Surrogate-model predictions

## zircon-type ZrSiO4, pair made of Mg substituting for Si and Ag substituting for Zr (Mg_Si–Ag_Zr)
ML-DFT-HSE06 results
binding energy (positive if they attract) (Ag_Zr(-1) + Mg_Si(-1) → Ag_Zr–Mg_Si(-2)): 0.77 eV

## 2H-WS2 (space group P63/mmc), Cd on W's site next to O on S's site
ML-estimated DFT-HSE06 results
binding energy (positive if they attract) (Cd_W(-3) + O_S(0) → Cd_W–O_S(-3)): 0.39 eV